Within ML-r²SCAN with HSE06 band edges, N vacancy in Be4Zn4SiGe7N16 [P21/c] (remark: further charges may be stable) is found to have an acceptor ionization energy (0/−) of 3.3 eV.
Within ML-r²SCAN+rVV10 with HSE06 band edges, As vacancy in RbK2Cu3As2 [R-3m] (remark: further charges may be stable) is found to have an acceptor ionization energy (0/−) of 1.8 eV.
The F_{Se} defect in CsTeSe3 [P2_1/c] was studied in ML-r²SCAN+rVV10 with HSE06 band edges (remark: further charges may be stable), where its acceptor ionization energy (0/−) equals 0.4 eV.
Within ML-HSE06, the Cu_{La} defect in La4N2Se3 [C2/c] (remark: further charges may be stable) is found to have an acceptor ionization energy (0/−) of 0.6 eV.
Within ML-HSE06, Mn on P's site in HgP4 [P3221] (remark: further charges may be stable) is found to have an acceptor ionization energy (0/−) of 0.4 eV.
The Ag_{Zn} defect in AgZnAsO4 [I-4] was studied in ML-r²SCAN with HSE06 band edges (remark: further charges may be stable), where its acceptor ionization energy (0/−) equals 1.8 eV.
Within ML-r²SCAN with HSE06 band edges, Ta on Al's site in AlTaO4 [I4/mmm] (remark: further charges may be stable) is found to have an acceptor ionization energy (0/−) of 4.3 eV.
Within ML-HSE06, C on O's site in La2O2(O2) [C2/m] (remark: further charges may be stable) is found to have an acceptor ionization energy (0/−) of 3.7 eV.
Within ML-r²SCAN with HSE06 band edges, the N_{O} defect in LaY7O12 [C2/c] (remark: further charges may be stable) is found to have an acceptor ionization energy (0/−) of 2.3 eV.
Within ML-HSE06, the C_{O} defect in SrAg2O2 [I4_1/amd] (remark: further charges may be stable) is found to have an acceptor ionization energy (0/−) of 2.2 eV.
The Ta_{Hf} defect in ordered Hf0.875Zr0.125O2 [P-1] was studied in ML-r²SCAN with HSE06 band edges (remark: further charges may be stable), where its acceptor ionization energy (0/−) equals 4.9 eV.
Within ML-r²SCAN with HSE06 band edges, the C_{O} defect in Sr2Zn2O2SeS [P3m1] (remark: further charges may be stable) is found to have an acceptor ionization energy (0/−) of 2.4 eV.
Within ML-DD-RSH-CAM, As vacancy in Be2Si2As3P [C2] (remark: further charges may be stable) is found to have an acceptor ionization energy (0/−) of 1.4 eV.
The Sc_{Mg} defect in MgSnAsP [I2_12_12_1] was studied in ML-DD-RSH-CAM (remark: further charges may be stable), where its acceptor ionization energy (0/−) equals 1.9 eV.
The V_{Se} defect in Cu2MgSiTe3Se [Cm] was studied in ML-r²SCAN+rVV10 with HSE06 band edges (remark: further charges may be stable), where its acceptor ionization energy (0/−) equals 1.2 eV.
F vacancy in Li2PO3F [C2/c] was studied in ML-HSE06 (remark: further charges may be stable), where its acceptor ionization energy (0/−) equals 5.7 eV.
Within ML-r²SCAN+rVV10 with HSE06 band edges, the P_{Se} defect in AlSiSe3 [P-31m] (remark: further charges may be stable) is found to have an acceptor ionization energy (0/−) of 0.9 eV.
The Sr_{Au} defect in Au2(SeO3)2(SeO4) [Cmc2_1] was studied in ML-HSE06 (remark: further charges may be stable), where its acceptor ionization energy (0/−) equals 1.1 eV.
Within ML-HSE06, the In_{Si} defect in Ti2Pt2SnSi [Pm] (remark: further charges may be stable) is found to have an acceptor ionization energy (0/−) of 0.0 eV.
The Cl_{O} defect in Sr3Ti2O7 [Fmm2] was studied in ML-r²SCAN with HSE06 band edges (remark: further charges may be stable), where its acceptor ionization energy (0/−) equals 4.0 eV.
Within ML-HSE06, N on S's site in SrTeS2 [Pm] (remark: further charges may be stable) is found to have an acceptor ionization energy (0/−) of 0.2 eV.
Zr on Lu's site in Lu2O3 [R-3c] was studied in ML-DD-RSH-CAM (remark: further charges may be stable), where its acceptor ionization energy (0/−) equals 6.8 eV.
Within ML-HSE06, the N_{O} defect in Cs3Y(PO4)2 [P2_1] (remark: further charges may be stable) is found to have an acceptor ionization energy (0/−) of 2.9 eV.
The Mn_{Se} defect in Pb3(SeO3)2Cl2 [P-1] was studied in ML-r²SCAN with HSE06 band edges (remark: further charges may be stable), where its acceptor ionization energy (0/−) equals 2.0 eV.